Values estimated by a neural network for materials that may not exist (not simulated directly)

[ML-RPBE] Pd7Co (#225), (111) surface: adsorption energy of OH by RPBE = 0.41 eV
[an ML model of the study of adsorption in HSE06 (starting from r2SCAN's structures)] Zn2Co7La3 (#166), (0001) surface: adsorption energy of Cl by HSE06 = -2.44 eV
[ML-RPBE] Li2Ir2O7 (Imma), (110) surface: adsorption energy of Cl by RPBE = -0.04 eV
[ML-RPBE] Au2Pt4Pd9Cs2Se30 (#8), (001) surface: adsorption energy of O by RPBE = 2.07 eV
[ML-RPBE] AgRhCa2 (#194), (0001) surface: adsorption energy of N by RPBE = 0.26 eV
[an ML model of the study of adsorption in HSE06 (starting from r2SCAN's structures)] C15H18N4O3 (#4), (100) surface: adsorption energy of OH by HSE06 = 1.53 eV
[ML-RPBE] Au2V4N3 (#123), (001) surface: adsorption energy of C by RPBE = 3.78 eV
[ML-RPBE] CuSbTe3 (R3m), (01-12) surface: adsorption energy of O by RPBE = 1.59 eV
[ML-RPBE] V3Cr3Ge2BiTe (P4), (101) surface: adsorption energy of H by RPBE = -0.52 eV
[ML-r²SCAN] NbIrC2 (#166), (10-14) surface: adsorption energy of CO by r2SCAN = -1.44 eV
[ML-RPBE] CdAuZr (#62), (101) surface: adsorption energy of N by RPBE = -1.44 eV
[ML-RPBE] FeTcZr2 (#225), (110) surface: adsorption energy of C by RPBE = 0.70 eV
[ML-r²SCAN] GaTl2Mg5 (#140), (001) surface: adsorption energy of H by r2SCAN = -0.04 eV
[an ML model of the study of adsorption in HSE06+D4 (starting from r2SCAN+rVV10's structures)] Ga2Pd (#225), (110) surface: adsorption energy of NH3 by HSE06+D4 = -0.75 eV
[an ML model of the study of adsorption in HSE06+D4 (starting from r2SCAN's structures)] Tb5Ge3B (#193), (21-32) surface: adsorption energy of H by HSE06+D4 = -1.19 eV
[ML-r²SCAN] S2MnGe (Fm-3m), (110) surface: adsorption energy of NH3 by r2SCAN = -0.81 eV
[ML-RPBE] Sn2PdRhLa (#129), (112) surface: adsorption energy of S by RPBE = -1.48 eV
[an ML model of the study of adsorption in HSE06 (starting from r2SCAN's structures)] Lu2Ca2O5 (#46), (010) surface: adsorption energy of F by HSE06 = -0.45 eV
[an ML model of the study of adsorption in HSE06 (starting from r2SCAN+rVV10's structures)] Co2Tb2Br (#194), (11-20) surface: adsorption energy of CO by HSE06 = -1.96 eV
[ML-r²SCAN] Cu3NiAg15IrPt2 (Pmmm), (120) surface: adsorption energy of H by r2SCAN = -0.60 eV
[ML-r²SCAN] ZrTiCd4S3O5 (P21), (100) surface: adsorption energy of CO by r2SCAN = -0.47 eV
[ML-RPBE] CuPd14CsBS2 (#69), (311) surface: adsorption energy of H by RPBE = -0.39 eV
[ML-RPBE] NiZnGe2 (#12), (100) surface: adsorption energy of H by RPBE = 0.15 eV
[an ML model of the study of adsorption in HSE06+D4 (starting from r2SCAN's structures)] Fe4DyTe4 (#65), (201) surface: adsorption energy of H by HSE06+D4 = -0.08 eV
[ML-RPBE] Mn2YBaS5 (#123), (110) surface: adsorption energy of H by RPBE = 0.06 eV
[ML-RPBE] ScMoN2 (Pmmn), (001) surface: adsorption energy of CO by RPBE = -1.30 eV
[ML-r²SCAN] Co3W (#8), (312) surface: adsorption energy of H by r2SCAN = -0.87 eV
[ML-RPBE] Ni4ScAs2 (#136), (100) surface: adsorption energy of H by RPBE = -0.54 eV
[ML-RPBE] Tl3CaHgTa3O14 (P21212), (001) surface: adsorption energy of C by RPBE = 3.41 eV
[an ML model of the study of adsorption in HSE06+D4 (starting from r2SCAN's structures)] W2PtRu12Ir (#187), (10-10) surface: adsorption energy of Cl by HSE06+D4 = -1.98 eV
[ML-r²SCAN] RhCa2Ge (#11), (100) surface: adsorption energy of H by r2SCAN = -0.67 eV
[ML-r²SCAN] Ba6SrCu23Ni2 (Fm-3m), (100) surface: adsorption energy of H by r2SCAN = -0.62 eV